Estimated by a model fitted to DFT

formula & theory & work of separation [J m⁻²] \\
\hline
Pm-3m SrTl(100) on Fd-3m YIr2(100) & ML-estimated r²SCAN+rVV10 & 2.42 \\